A fitted model's guesses for possibly hypothetical materials (not first-principles results)

ML-r²SCAN+rVV10 gives ordered La₃CoTe₀.₅Se₁.₅ in C2/m a resistivity times mean free path of 57.5 ×10⁻¹⁶ Ω m².